Calculated results with some random noise added

[approximate hybrid DFT (HSE06)] β-Ga2O3 (space group C2/m), C on O's site next to Ca on Ga's site (remark: the host may rearrange around C_O–Ca_Ga(+3); C_O–Ca_Ga(+3) may not be converged): binding energy (positive if they attract) (C_O(+4) + Ca_Ga(-1) → C_O–Ca_Ga(+3)) = 1.75 eV
[approximate hybrid DFT (HSE06)] sapphire (Al2O3), pair made of an O-site vacancy and F replacing O (remark: F_O–v_O(-2) has rearranged away from the named sites): binding energy (positive if they attract) (F_O(-1) + v_O(-1) → F_O–v_O(-2)) = 2.05 eV